Learned estimates of DFT results for materials that may not exist

- In₃Pd/amorphous Al₂O₃ gate stack: ML-r²SCAN (remark: a learned potential made the glass; this method failed a lab check) gate electrode EWF 3.99 eV
- crystalline HfN/amorphous HfO₂ gate stack: ML-r²SCAN (remark: a learned potential made the glass; this method failed a lab check) gate electrode EWF 3.55 eV
- CdZr/amorphous ZrO₂ gate stack: ML-r²SCAN (remark: a learned potential made the glass; this method failed a lab check) gate electrode EWF 3.70 eV
- crystalline TaMnN2 on amorphous ZrO2: ML-r²SCAN (remark: a learned potential made the glass; this method failed a lab check) gate electrode EWF 3.80 eV
- Cu/amorphous ZrO₂ gate stack, with 7 O/nm² at the interface: ML-r²SCAN (remark: a learned potential made the glass; this method failed a lab check) gate electrode EWF 5.36 eV
- largely disordered IrCr/amorphous HfO₂ gate stack: ML-r²SCAN (remark: a learned potential made the glass; this method failed a lab check) gate electrode EWF 4.48 eV
- crystalline Ti3HfN4 on amorphous HfO2: ML-r²SCAN (remark: a learned potential made the glass; this method failed a lab check) gate electrode EWF 3.61 eV
- crystalline Ag₃Y/amorphous Al₂O₃ gate stack: ML-r²SCAN (remark: a learned potential made the glass; this method failed a lab check) gate electrode EWF 3.68 eV
- crystalline ReRu/amorphous SiO₂ gate stack: ML-r²SCAN (remark: a learned potential made the glass; this method failed a lab check) gate electrode EWF 4.56 eV
- crystalline Ta₃ZrC₄/amorphous Al₂O₃ gate stack: ML-r²SCAN (remark: a learned potential made the glass; this method failed a lab check) gate electrode EWF 3.80 eV
- CoLa/amorphous SiO₂ gate stack: ML-r²SCAN (remark: a learned potential made the glass; this method failed a lab check) gate electrode EWF 2.94 eV
- largely disordered Ru3Hf on amorphous HfO2: ML-r²SCAN (remark: a learned potential made the glass; this method failed a lab check) gate electrode EWF 4.12 eV